TlNbO3 (Pnma), (201) surface | ML-DFT (r2SCAN) | E_vac − E_VBM 5.79 eV
rhombohedral RhSeF (R-3m) | ML-r2SCAN+rVV10 | formation energy -1.09 eV atom⁻¹
HfO2-Ta2O5-SrO glass (molar ratio 62.4:15.6:22) | ML-r2SCAN+rVV10 (remark: a learned potential made the glass) | energy of formation -3.50 eV atom⁻¹
triclinic Ac2Si2S7 (P-1) | ML-DFT (r2SCAN) | high-frequency relative permittivity 5.30